La3Cu4Si4 (Immm) was studied in ML-DFT-r2SCAN, where its bulk over shear modulus equals 1.6. InRhMoO6 (P-31c) was studied in ML-DFT-r2SCAN, where its bulk over shear modulus equals 2.5. Sr2Fe2At9I3 (P1) was studied in ML-r2SCAN+U, where its bulk over shear modulus equals 2.5. Within ML-DFT-r2SCAN, K2Se2 (P-62m) is found to have a bulk over shear modulus of 2.0. Within ML-DFT-r2SCAN, YRu2As2 (I4/mmm) is found to have a bulk over shear modulus of 2.1. Within ML-DFT-r2SCAN, LuPt2Ga (Cmcm) is found to have a bulk over shear modulus of 3.2. Within ML-DFT-r2SCAN, SrSc8Sb3 (R3m) is found to have a bulk over shear modulus of 1.7. ZrMnIr6 (P4/mmm) was studied in ML-DFT-r2SCAN, where its bulk over shear modulus equals 1.8.